Surrogate-model predictions

Pmna PdP2O6(210) on P-3m1 CaZn2P2(10-11) by ML-estimated r2SCAN+rVV10 => work of separation W_sep 1.36 J/m2
I4/mcm Ni2B(110) on I41/a BaWO4(101) by ML-estimated r2SCAN+rVV10 (remark: this method failed a lab check: work of separation) => work of separation W_sep 0.88 J/m2
sodium(100) on a tantalum hemicarbide (01-11) substrate by ML-estimated r2SCAN+rVV10 => work of separation W_sep 1.13 J/m2
silver gallium sulfide (110) on a CaZnF₄(101) substrate by ML-estimated r2SCAN+rVV10 => work of separation W_sep 0.49 J/m2
Hf₅Ge₃(0001) on a cadmium chloride (0001) substrate by ML-estimated r2SCAN+rVV10 (remark: this method failed a lab check: work of separation) => work of separation W_sep 0.93 J/m2
Fm-3m NbC(100) on Cmcm FeAl6(001) by ML-estimated r2SCAN+rVV10 => work of separation W_sep 2.02 J/m2
P63/mmc Co(0001) on Fd-3m LiGa(110) by ML-estimated r2SCAN+rVV10 => work of separation W_sep 2.9 J/m2
molybdenum diboride (10-14) on a ThRh₃(111) substrate by ML-estimated r2SCAN+rVV10 => work of separation W_sep 3.83 J/m2
Co₂FeSi(100) on a Co₂FeAl(100) substrate by ML-estimated r2SCAN+rVV10 => work of separation W_sep 6.37 J/m2
Ti₄O₅(001) on a silver aluminum telluride (101) substrate by ML-estimated r2SCAN+rVV10 (remark: this method failed a lab check: work of separation) => work of separation W_sep 0.87 J/m2
Pd(001) on Ga-ended Ti2GaC(0001) (211 MAX structure) by ML-estimated r2SCAN+rVV10 (remark: this method has passed no lab check, and failed one on pairs that react) => work of separation W_sep 4.58 J/m2
SrMg₂As₂(0001) on a lanthanum nitride (100) substrate by ML-estimated r2SCAN+rVV10 => work of separation W_sep 1.25 J/m2
diplatinum silicide (101) on an YGe(010) substrate by ML-estimated r2SCAN+rVV10 => work of separation W_sep 2.63 J/m2
BaPd(010) on a barium germanate (001) substrate by ML-estimated r2SCAN+rVV10 (remark: this method failed a lab check: work of separation) => work of separation W_sep 0.78 J/m2
NbGa₃(101) on a lanthanum antimonide (100) substrate by ML-estimated r2SCAN+rVV10 => work of separation W_sep 1.58 J/m2
Nb₃B₄(101) on a Sr₂SnS₄(010) substrate by ML-estimated r2SCAN+rVV10 (remark: this method failed a lab check: work of separation) => work of separation W_sep 2.15 J/m2
C2/m CuAl(11-2) on Pm-3m YbIn(110) by ML-estimated r2SCAN+rVV10 => work of separation W_sep 2.1 J/m2
tungsten disilicide (001) on a Fe₃Al₂Si₄(021) substrate by ML-estimated r2SCAN+rVV10 => work of separation W_sep 3.26 J/m2
cobalt distannide (101) on a nickel nitride (11-21) substrate by ML-estimated r2SCAN+rVV10 => work of separation W_sep 2.74 J/m2
Fm-3m Co(111) on P63/mmc Ru2B3(10-10) by ML-estimated r2SCAN+rVV10 => work of separation W_sep 4.46 J/m2
iron platinum (100) on a bismuth oxide (10-1) substrate by ML-estimated r2SCAN+rVV10 (remark: this method failed a lab check: work of separation) => work of separation W_sep 1.62 J/m2
scandium arsenide (100) on a trimolybdenum silicide (100) substrate by ML-estimated r2SCAN+rVV10 => work of separation W_sep 2.08 J/m2
yttrium monoselenide (100) on a zinc germanium arsenide (100) substrate by ML-estimated r2SCAN+rVV10 (remark: this method failed a lab check: work of separation) => work of separation W_sep 1.3 J/m2
SrMg(100) on a Ni₂In₃(10-10) substrate by ML-estimated r2SCAN+rVV10 => work of separation W_sep 2.39 J/m2
tantalum disulfide (0001) on an aluminum(111) substrate by ML-estimated r2SCAN+rVV10 => work of separation W_sep 1.19 J/m2
tin(110) on a gallium fluoride (0001) substrate by ML-estimated r2SCAN+rVV10 (remark: this method failed a lab check: work of separation) => work of separation W_sep 1.21 J/m2
Cmcm SrSn(001) on P4/mmm MnIr(112) by ML-estimated r2SCAN+rVV10 => work of separation W_sep 2.25 J/m2
nickel subsulfide (01-12) on a TiIr₃(110) substrate by ML-estimated r2SCAN+rVV10 => work of separation W_sep 4.64 J/m2
Pnma IrSi(011) on I4/mmm SrO2(001) by ML-estimated r2SCAN+rVV10 (remark: this method failed a lab check: work of separation) => work of separation W_sep 2.54 J/m2
I4/mcm Ni2B(211) on P-3m1 CaZn2P2(10-11) by ML-estimated r2SCAN+rVV10 (remark: this method failed a lab check: work of separation) => work of separation W_sep 1.7 J/m2
Nb₃Pt(110) on a molybdenum(110) substrate by ML-estimated r2SCAN+rVV10 => work of separation W_sep 4.82 J/m2
zinc tin phosphide (110) on a strontium peroxide (001) substrate by ML-estimated r2SCAN+rVV10 => work of separation W_sep 0.61 J/m2